Machine-learning estimates, not calculations

ML-estimated r²SCAN+rVV10 predicts that CuAu(001) (P4/mmm) on a NaHoS2(10-14) (R-3m) substrate (remark: this method failed a lab check: work of separation) has a work of separation per unit area of 1.47 J/m^2.
ML-estimated r²SCAN+rVV10 predicts that V5Si3(101) (I4/mcm) on a FePt(101) (P4/mmm) substrate has a work of separation per unit area of 4.33 J/m^2.